Estimates from a network trained on simulations for real and hypothetical materials

Pr2Sn3S (Amm2), (100) surface | ML-r²SCAN | E_vac − E_F 3.85 eV
BaCaPtAl (R3m), (0001) surface | ML-r²SCAN | surface energy 0.30 J/m²